Estimates, from a fitted model

Columns: ML-estimated band gap [eV]; ML-estimated Debye characteristic temperature [K]; ML-estimated elastic modulus [GPa]; ML-estimated bulk modulus [GPa]
RbGaSe2 is 2.7 174 29 23.8
Zn(CO)2 is 3.9 373 65 61
HoBaAgSe3 is 2.1 210 67 48.9
Li2ZnSn0.3Ti0.7Se4 (Pc) is 1.6 236 41 37.6
PrBrO4 is 4.7 307 73 65
CuAl0.95Ga0.05Br4 (P-42c) is 4.1 155 22 16.4
CuGa2S4 is 1.6 306 71 60
Rb0.2Ba0.8Nb2O6 (P2_1/c) is 3.4 398 140 104